Machine-learning estimates, not calculations

Q: What does ML-predicted HSE06 give for a pair made of F at an interstitial site and a Ti atom occupying an Al lattice site in sapphire (alumina) (remark: shallow levels aren't counted)?
A: The transition level ε(+2/+1) measured from the VBM is 0.21 eV.

Task: estimate the estimated HSE06 result for Mn on Ga's site next to Sr on Ga's site in wurtzite GaN (space group P63mc) (remark: shallow levels aren't counted).
Answer: acceptor ionization energy (0/−1) 1.34 eV

Q: What does ML-predicted HSE06 give for As on N's site next to interstitial Co in wurtzite AlN (space group P63mc) (remark: shallow levels aren't counted)?
A: The transition level ε(+1/0) measured from the VBM is 4.42 eV.

Task: estimate the ML-HSE06 result for a pair made of a Si atom occupying an O lattice site and a Cu atom occupying a Hf lattice site in baddeleyite-type hafnium oxide (remark: shallow levels aren't counted).
Answer: transition level ε(+1/0) measured from the VBM 3.28 eV

Q: What does estimated HSE06 give for a pair made of a vacancy on the N sublattice and a Ga atom occupying a B lattice site in c-boron nitride (remark: shallow levels aren't counted)?
A: The transition level ε(−1/−2) measured from the VBM is 5.39 eV.

Q: What does ML-estimated HSE06 give for a pair made of Ni at an interstitial site and a W atom occupying a Ge lattice site in tetragonal germanium dioxide (remark: shallow levels aren't counted)?
A: The transition level ε(+1/0) measured from the VBM is 3.2 eV.

Q: What does ML-HSE06 give for Be on Si's site next to Mg on Si's site in diamond cubic Si (space group Fd-3m) (remark: shallow levels aren't counted)?
A: The acceptor ionization energy (0/−1) is 0.28 eV.

Task: estimate the ML-predicted HSE06 result for a pair made of Co at an interstitial site and substitutional Pt in carbon (C) (space group Fd-3m) (remark: shallow levels aren't counted).
Answer: acceptor ionization energy (0/−1) 3.34 eV

Task: estimate the ML-HSE06 result for a pair made of interstitial As and a Sr atom occupying a Ga lattice site in zinc-blende gallium arsenide (remark: shallow levels aren't counted).
Answer: transition level ε(+1/0) measured from the VBM 0.4 eV

Q: What does ML-predicted HSE06 give for Mo on Ga's site next to P on O's site in β-Ga2O3 (space group C2/m) (remark: shallow levels aren't counted)?
A: The transition level ε(+5/+3) measured from the VBM is 1.28 eV.

Task: estimate the estimated HSE06 result for a pair made of a Zn atom occupying a Zr lattice site and a C atom occupying an O lattice site in baddeleyite (zirconia) (remark: shallow levels aren't counted).
Answer: transition level ε(+1/0) measured from the VBM 3.48 eV

Task: estimate the ML-estimated HSE06 result for a pair made of a vacancy on the Ga sublattice and a La atom occupying a Zn lattice site in IGZO (InGaZnO4) (space group P2/m) (long-range-ordered alloy) (remark: shallow levels aren't counted).
Answer: transition level ε(−1/−2) measured from the VBM 1.44 eV

Task: estimate the estimated HSE06 result for a pair made of Mn at an interstitial site and a Si atom occupying an O lattice site in rutile titanium dioxide (space group P4_2/mnm) (remark: shallow levels aren't counted).
Answer: transition level ε(+6/+5) measured from the VBM 1.85 eV

Q: What does ML-predicted HSE06 give for a pair made of O at an interstitial site and a Sc atom occupying a Si lattice site in 4H-silicon carbide (remark: shallow levels aren't counted)?
A: The acceptor ionization energy (0/−1) is 1.07 eV.

Q: What does surrogate HSE06 give for a pair made of H at an interstitial site and a Mg atom occupying a Zn lattice site in zinc-blende ZnTe (remark: shallow levels aren't counted)?
A: The transition level ε(+1/−1) measured from the VBM is 1.15 eV.

Task: estimate the estimated HSE06 result for Ga on In's site next to O on P's site in zinc-blende InP (space group F-43m) (remark: shallow levels aren't counted).
Answer: acceptor ionization energy (0/−1) 1.3 eV

Q: What does estimated HSE06 give for a pair made of a Zn atom occupying a Si lattice site and an In atom occupying a Si lattice site in hafnium silicate (HfSiO4) (space group I4_1/amd) (remark: shallow levels aren't counted)?
A: The acceptor ionization energy (0/−1) is 1.02 eV.

Task: estimate the ML-HSE06 result for Sr on Hf's site next to interstitial Cu in HfZrO4 (space group Pc) (an ordered alloy) (remark: shallow levels aren't counted).
Answer: transition level ε(−1/−3) measured from the VBM 4.98 eV

Task: estimate the ML-estimated HSE06 result for a pair made of a Ta atom occupying a Si lattice site and a Si-on-N antisite in disilicon dinitride oxide (Si2N2O) (space group Cmc2_1) (remark: shallow levels aren't counted).
Answer: transition level ε(+2/+1) measured from the VBM 0.96 eV

Task: estimate the estimated HSE06 result for a pair made of a vacancy on the O sublattice and an In atom occupying a La lattice site in A-type lanthanum oxide (remark: shallow levels aren't counted).
Answer: transition level ε(0/−2) measured from the VBM 4.71 eV

Task: estimate the ML-estimated HSE06 result for a pair made of a Te atom occupying an O lattice site and a Ge atom occupying an Y lattice site in C-type yttrium oxide (remark: shallow levels aren't counted).
Answer: transition level ε(+1/−1) measured from the VBM 3.75 eV

Task: estimate the ML-predicted HSE06 result for a pair made of a Te atom occupying a Se lattice site and a Ga atom occupying a Se lattice site in zinc-blende ZnSe (remark: shallow levels aren't counted).
Answer: transition level ε(+3/+1) measured from the VBM 0.13 eV

Task: estimate the ML-estimated HSE06 result for a pair made of a C atom occupying an O lattice site and a Be atom occupying a Si lattice site in alpha-quartz silica (space group P3_221) (remark: shallow levels aren't counted).
Answer: transition level ε(−1/−2) measured from the VBM 5.84 eV

Q: What does estimated HSE06 give for Al on Zn's site next to interstitial C in wurtzite ZnO (space group P63mc) (remark: shallow levels aren't counted)?
A: The transition level ε(+3/+2) measured from the VBM is 0.52 eV.